Estimates for ideal, clean interfaces

| Compound | Method | Work of separation per unit area [J m-2] |
|---|---|---|
| film of Pna2_1 BeSiN2(010) on Pnma Mg2SiO4(010) | ML-r2SCAN+rVV10 | 1.99 |
| film of P6_3/mmc Zr(10-10) on P-3m1 Ag2F(01-11) | ML-r2SCAN+rVV10 | 3.54 |